Approximate values from a learned model (not first-principles results):

[an ML model of a dielectric-dependent hybrid+SOC] β-AlIn0.5Ga0.5O3/β-Al0.75Ga1.25O3 on β-InGaO3(−201) (remark: this method failed a lab check): conduction band lineup (β-Al0.75Ga1.25O3 measured from β-AlIn0.5Ga0.5O3) = 0.02 eV
[an ML model of a dielectric-dependent hybrid+SOC] β-Al0.25In0.25Ga1.5O3/β-(Al0.375Ga0.625)2O3 heterojunction grown on β-Al0.75In0.5Ga0.75O3(001) (remark: this method failed a lab check): conduction band lineup (β-Al0.75Ga1.25O3 measured from β-Al0.25In0.25Ga1.5O3) = 0.54 eV